Estimated by a model fitted to DFT

Within estimated r2SCAN+rVV10, hexagonal MgTe(10-10)/antifluorite Na<sub>2</sub>Te(111) is found to have a W<sub>sep</sub> of 0.39 J/m2.

F-43m LiZnN(110) on Pnma Sr3SiO(100) was studied in estimated r2SCAN+rVV10, where its W<sub>sep</sub> equals 1.26 J/m2.

TiSi<sub>2</sub>(010) [Fddd]/tetragonal PdHg(111) was studied in estimated r2SCAN+rVV10, where its W<sub>sep</sub> equals 2.82 J/m2.

Be(0001) on LiYF4(101) (scheelite structure) was studied in estimated r2SCAN+rVV10 (remark: this method failed a lab check: a work of adhesion's change between two substrates), where its W<sub>sep</sub> equals 0.49 J/m2.

hexagonal ScB<sub>2</sub>(10-11)/CsCl-type NdCd(110) was studied in estimated r2SCAN+rVV10, where its W<sub>sep</sub> equals 2.24 J/m2.

Within estimated r2SCAN+rVV10, orthorhombic Ca<sub>2</sub>SnO<sub>4</sub>(101)/half-Heusler YPtSb(110) is found to have a W<sub>sep</sub> of 1.5 J/m2.

Within estimated r2SCAN+rVV10, Os(0001)/Bi<sub>2</sub>O<sub>3</sub>(010) (remark: this method failed a lab check: a work of adhesion's change between two substrates) is found to have a W<sub>sep</sub> of 1.12 J/m2.

Within estimated r2SCAN+rVV10, tetragonal CuInS<sub>2</sub>(110)/tetragonal ZnSnP<sub>2</sub>(110) is found to have a W<sub>sep</sub> of 1.58 J/m2.

PbFCl-type LaSF(001)/zinc-blende BeTe(110) was studied in estimated r2SCAN+rVV10, where its W<sub>sep</sub> equals 0.36 J/m2.

tetragonal Ta<sub>5</sub>Ge<sub>3</sub>(101)/tetragonal Ti<sub>3</sub>Ge(101) was studied in estimated r2SCAN+rVV10, where its W<sub>sep</sub> equals 4.05 J/m2.

cubic HfN(100)/monoclinic Pt<sub>5</sub>Se<sub>4</sub>(001) was studied in estimated r2SCAN+rVV10, where its W<sub>sep</sub> equals 2.2 J/m2.

Within estimated r2SCAN+rVV10, trigonal HfTe<sub>2</sub>(0001)/hexagonal SrPd<sub>5</sub>(0001) is found to have a W<sub>sep</sub> of 1.44 J/m2.